# Machine-learning estimates for real and hypothetical materials (not calculations)

Calculations on CeGaI2Br3 (space group R3c, rhombohedral) (at 300 K) with ML-r²SCAN+rVV10 yield a phonon thermal conductivity of the isotopically pure crystal of 0.49 W/(m K).
Calculations on CaZnPF (space group P4/nmm) with ML-r2SCAN meta-GGA yield a κL (avg., isotopically pure, 300 K, r2SCAN-BTE) of 5.2 W/(m K).
Calculations on MnSb2O4 (space group Pnma, orthorhombic) (at 300 K) with ML-r2SCAN meta-GGA yield a phonon thermal conductivity of the isotopically pure crystal of 1.60 W/(m K).
With ML-r²SCAN+U, we obtain for Na3GeS4O3 (space group P63mc, hexagonal) (at 300 K) a phonon thermal conductivity of the isotopically pure crystal of 0.84 W/(m K).